Approximate values: calculated results with some random noise added.

The predicted binding energy (positive if they attract) (Fermi level at the valence band's top) for the (C_{Al} + Ca_{Al}) complex in alpha-aluminium oxide, using approximate HSE06, is about 0.3 eV.
Result for the (Mn_{Ga} + Liᵢ) complex in gallium(III) nitride (GaN), approximate r2SCAN level, binding energy (positive if they attract) (Mn_Ga(-1) + Li_i(+1) → Mn_Ga–Li_i(0)): 0.43 eV.
The entry for the (Ca_{Ga} + P_{N}) complex in gallium(III) nitride (GaN) (remark: Ca_Ga–P_N can rearrange into a lower defect) records the approximate r2SCAN binding energy (positive if they attract) (Ca_Ga(-1) + P_N(0) → Ca_Ga–P_N(-1)) as -0.21 eV.
Evaluating the binding energy (positive if they attract) (Ti_Al(-1) + H_i(-1) → Ti_Al–H_i(-2)) for Ti on Al's site next to interstitial H in wurtzite AlN (P63mc) with approximate HSE06 gives about 0.0 eV.
Method: approximate HSE06; property: binding energy (positive if they attract) (Fermi level at the conduction band's bottom); structure: the (La_{Zr} + V_{O}) complex in ordered Hf₀.₅Zr₀.₅O₂ (Pc, ordered alloy); value: 0.45 eV.
[approximate HSE06] The binding energy (positive if they attract) (Y_Hf(-1) + v_O(-2) → Y_Hf–v_O(-3)) for the (Y_{Hf} + V_{O}) complex in hafnon (hafnium orthosilicate) is -0.8 eV.
